| formula | symmetry | method | net magnetization [μ_B/atom] |
|---|---|---|---|
| BiSnAl | Cc | ML-r²SCAN | 0.000 |
| Cr6V3O11 | C2 | ML-r²SCAN+U | 0.001 |